A fitted model's guesses for materials that may not exist (not simulated directly)

We ran ML-DFT-r2SCAN on Ti$_2$Ga on a 4H-SiC(000$\bar{1}$) substrate and found that its interfacial energy γ is 1.2 J m-2.

We ran ML-r2SCAN+D3 on amorphous Ge–As–Te–Se (22 at.% Ge, 33 at.% As, 21 at.% Te and 24 at.% Se) (remark: a learned potential made the glass) and found that its E$_{form}$ is 0.0 eV per atom.

We ran ML-DFT-r2SCAN on SbPd5Pt3Au3 [C2/m] and found that its ρ(300 K) is 15 μΩ cm.

When Ca$_4$Te$_3$MoO$_{16}$ [P2/c, monoclinic] is calculated with ML-DFT-r2SCAN, the effective hole mass is 7 m0.

When the (001) surface of Ba3Ge4P6 [P21/m] is calculated with ML-r2SCAN+rVV10, the specific surface energy is 0.7 J m-2.

We ran ML-DFT-r2SCAN on a Zr$_3$Si gate electrode on amorphous Al$_2$O$_3$ (remark: a learned potential made the glass) and found that its W$_{sep}$ (unrelaxed) is 2.8 J m-2.

When ZnIr$_{22}$Yb$_6$ [Fm$\bar{3}$m, cubic] is calculated with ML-DFT-r2SCAN, the shear modulus of elasticity is 99 GPa.

We ran ML-r2SCAN+rVV10 on Nb$_5$Ca$_{32}$P$_{15}$Se$_4$ [R$\bar{3}$m, rhombohedral] and found that its shear modulus of elasticity is 22 GPa.

When Au(111)/InGaP$_2$(112) [zincblende (110)] is calculated with ML-r2SCAN+rVV10 (remark: this method failed a lab check), the interfacial work of separation is 1.4 J m-2.

We ran ML-DFT-HSE06 on AcCrMoO6 [P312] and found that its predicted band gap is 2.7 eV.

We ran ML-DFT-r2SCAN on Cu and Nb on each other's sites in Cu3NbO4 [P-43m] (charge: 0) and found that its formation energy of a pair of neighbouring anti-site defects is 2.5 eV.

We ran ML-HSE06+SOC on a GaAs$_{1-x}$P$_x$ (x = 0.5625)/Al$_{0.5625}$Ga$_{0.4375}$As$_{0.6875}$P$_{0.3125}$ heterostructure grown on GaAs(001) (remark: this method failed a lab check) and found that its valence band offset of GaAs$_{0.4375}$P$_{0.5625}$ with respect to Al$_{0.5625}$Ga$_{0.4375}$As$_{0.6875}$P$_{0.3125}$ is 0.3 eV.